Machine-learning estimates, not calculations

1. zinc-blende GaAs (F-43m), Li replacing a Ga atom paired with Y at a Ga site: surrogate HSE06 binding energy (positive if they attract) (Fermi level at the valence band's top) 0.23 eV